Surrogate-model predictions for possibly hypothetical materials (not calculations)

Q: What does ML-r2SCAN give for Ca<sub>3</sub>Rb<sub>6</sub>FrH<sub>14</sub> [Cc]?
A: The hole mass is 5.9 m_e.

Task: estimate the ML-r2SCAN+rVV10 result for LiKRbP [P2<sub>1</sub>/m].
Answer: hole mass 3.13 m_e

Q: What does ML-r2SCAN give for NbZnCo<sub>2</sub>O<sub>6</sub> [Fm-3m]?
A: The hole mass is 3.8 m_e.

Q: What does ML-r2SCAN give for AuKF<sub>7</sub> [Pnma]?
A: The hole mass is 12.4 m_e.

Task: estimate the ML-r2SCAN result for IrIn<sub>2</sub>F<sub>5</sub> [P4/mmm].
Answer: hole mass 1.84 m_e

Q: What does ML-r2SCAN give for Ga(SO4)(ONa) [C2/c]?
A: The hole mass is 3.4 m_e.

Task: estimate the ML-r2SCAN result for Tl<sub>2</sub>TiP<sub>2</sub>O<sub>8</sub> [P-3].
Answer: hole mass 3.06 m_e

Q: What does ML-r2SCAN+rVV10 give for C<sub>8</sub>H<sub>22</sub>Br<sub>2</sub>Si<sub>3</sub> [C2/c]?
A: The hole mass is 11.1 m_e.

Task: estimate the ML-r2SCAN result for Rb2Ag2CeTe4 [C2/m].
Answer: hole mass 1.04 m_e

Q: What does ML-r2SCAN give for RbTa2O5F [R-3c]?
A: The hole mass is 3.3 m_e.

Task: estimate the ML-r2SCAN+rVV10 result for PaFrSe<sub>3</sub> [Pm-3m].
Answer: hole mass 0.47 m_e

Task: estimate the ML-r2SCAN result for Al<sub>4</sub>Zr<sub>2</sub>CsP<sub>3</sub>O<sub>18</sub> [Cmcm].
Answer: hole mass 7.5 m_e

Q: What does ML-r2SCAN give for gallium orthoniobate [Pnma]?
A: The hole mass is 3.17 m_e.

Q: What does ML-r2SCAN+rVV10 give for Li<sub>3</sub>Na<sub>5</sub>K<sub>2</sub>Cs<sub>5</sub>Sb<sub>5</sub> [P-3m1]?
A: The hole mass is 1.86 m_e.

Q: What does ML-r2SCAN+rVV10 give for Be<sub>4</sub>SeS<sub>3</sub> [P-43m]?
A: The hole mass is 0.70 m_e.

Q: What does ML-r2SCAN+U+rVV10 give for Cu<sub>4</sub>Fe<sub>3</sub>CsI<sub>6</sub>Br<sub>9</sub> [C2/m]?
A: The hole mass is 3.9 m_e.

Task: estimate the ML-r2SCAN result for NbTlO<sub>2</sub>F<sub>2</sub> [P2<sub>1</sub>/m].
Answer: hole mass 2.00 m_e

Q: What does ML-r2SCAN+rVV10 give for CdP<sub>2</sub>H<sub>6</sub>F<sub>2</sub> [P2<sub>1</sub>/c]?
A: The hole mass is 1.21 m_e.

Q: What does ML-r2SCAN give for Zn2AcBiN6 [R3]?
A: The hole mass is 1.08 m_e.

Q: What does ML-r2SCAN give for Cs<sub>3</sub>As<sub>2</sub>N<sub>3</sub>O<sub>9</sub>F<sub>6</sub> [C2/c]?
A: The hole mass is 30.5 m_e.

Task: estimate the ML-r2SCAN+rVV10 result for Cs<sub>19</sub>PaCuTe<sub>3</sub>Pb<sub>3</sub>S<sub>12</sub> [Cmcm].
Answer: hole mass 10.6 m_e

Q: What does ML-r2SCAN+U+rVV10 give for SnUCl<sub>6</sub> [P2<sub>1</sub>]?
A: The hole mass is 6.2 m_e.

Task: estimate the ML-r2SCAN+rVV10 result for CdZn2Se3 [Cc].
Answer: hole mass 0.70 m_e

Q: What does ML-r2SCAN+rVV10 give for KNa<sub>2</sub>SbS<sub>4</sub> [I-42m]?
A: The hole mass is 1.85 m_e.

Task: estimate the ML-r2SCAN+U result for PuK<sub>2</sub>Br<sub>2</sub>Cl<sub>4</sub> [C2/m].
Answer: hole mass 3.8 m_e

Task: estimate the ML-r2SCAN result for IrScO<sub>4</sub> [P2<sub>1</sub>/c].
Answer: hole mass 3.02 m_e

Q: What does ML-r2SCAN give for Li<sub>4</sub>Na<sub>2</sub>RbB<sub>7</sub>O<sub>14</sub> [P-1]?
A: The hole mass is 14.3 m_e.

Q: What does ML-r2SCAN+U give for InSn<sub>4</sub>BaO<sub>7</sub> [P1]?
A: The hole mass is 1.59 m_e.

Q: What does ML-r2SCAN give for GaNiNb [F-43m]?
A: The hole mass is 0.74 m_e.

Q: What does ML-r2SCAN+rVV10 give for Sn<sub>2</sub>NaLaSe<sub>4</sub> [P2/m]?
A: The hole mass is 0.39 m_e.

Task: estimate the ML-r2SCAN+U result for Co<sub>3</sub>CrCa<sub>3</sub>BaO<sub>10</sub> [R3m].
Answer: hole mass 5.5 m_e

Q: What does ML-r2SCAN+rVV10 give for NaGe<sub>2</sub>Br<sub>5</sub> [C2]?
A: The hole mass is 0.64 m_e.